These notes report only estimates from a machine-learned model of what the named methods would give, not calculations or measurements. Some random noise has been added.

For the interface between Bi(0001) and tetragonal zirconia-type ZrO2(101) containing 1.86 ML of Cl (remark: not checked against measurements), we find the surrogate r2SCAN impurity-modified work of separation to be 0.1 J/m2.
With exchange and correlation described by surrogate r2SCAN+rVV10, the work of separation for Fe(110) in contact with Pd-ended delafossite-type PdCoO2(0001) across an interface containing a sheet density of 5.8e14 Mg atoms per cm² (remark: this method has passed no lab check, and failed one on pairs that react) is 3.3 J/m2.
In this work, the work of separation after relaxation for Co(0001) in contact with Li3PO4(110) (lithiophosphate structure) across an interface containing C at a dose of 1.3e15 cm^-2 (remark: this method failed a lab check: a work of adhesion's change between two substrates) at the surrogate r2SCAN+rVV10 level is 0.56 J/m2.
If you need the relaxed adhesion energy (work per area to split the interface, minimized over which surface keeps the impurity) for a film of Na(110) on fluorite-type SrF2(111) with 5.6 atoms of Cl per square nanometre at the interface (remark: not checked against measurements), surrogate r2SCAN gives 0.50 J/m2.
The surrogate r2SCAN data give the relaxed interfacial work of separation for an interface holding B at a dose of 6.2e14 cm^-2 between Au(001) and rutile-type OsO2(110) (remark: not checked against measurements) as 1.7 J/m².
Note that the surrogate r2SCAN separation energy per unit area (after relaxation, impurity kept on the side that minimizes the energy) for Pb(001) on NiSi(111) (MnP structure) with C at 9.7 atoms per nm² between them (remark: not checked against measurements) is about 0.69 J/m².
Surrogate r2SCAN predicts the relaxed separation work for a layer of Cu(001) on a substrate of W2C(111) (ζ-Fe2N structure) with N impurities at 1.2e15 cm⁻² sandwiched between them (remark: not checked against measurements) to be 1.56 J/m2.
This section concerns Bi(0001) on N-ended tungsten carbide-type TaN(10-12) with 5.8 F atoms per square nanometre trapped beneath the film (remark: not checked against measurements), whose relaxed film-substrate work of separation in surrogate r2SCAN is 0.0 J/m2.
